Properties predicted by machine learning (not calculations).

With ML-r2SCAN+U+rVV10, we obtain for RbGe2VCl8 (P-1) (at 300 K) a κ_lat without phonon-isotope scattering of 0.64 W m-1 K-1. Calculations on K2Au2SnS4 (P-1, No. 2) with ML-r2SCAN+rVV10 yield an electron band mass of 0.52 m_0. With ML-DFT-HSE06, we obtain for substitutional potassium on the barium site (K_{Ba}) in BaMgF4 (Cmc21, No. 36) (remark: further charges may be stable) a (1+/0) defect level above the top of the valence band of 0.60 eV. Calculations on the (1 0 -2) Bi2Ge2O7 surface (P21/c, No. 14) with ML-DFT-r2SCAN yield an ionization potential (IP) of 5.71 eV. With ML-DFT-r2SCAN, we obtain for KAc(SeO4)2 (P-3, No. 147) a mh of 5.8 m_0. With ML-HSE06 with spin–orbit coupling, we obtain for the Sn0.125Ge0.875/Ge0.03125Si0.96875 interface, coherently strained to (110)-oriented Ge (remark: this method failed a lab check) a hole barrier from Ge0.875Sn0.125 into Si0.96875Ge0.03125 of 0.82 eV. With ML-DFT-r2SCAN, we obtain for melt-quenched amorphous La29.9Si9.4O54.6N6.1 (remark: a learned potential made the glass) an estimated bandgap with tail states of 3.37 eV. With ML-DFT-r2SCAN, we obtain for La24In5Fe4SbRh21 (I-42m, No. 121) a formation energy of -0.67 eV atom⁻¹.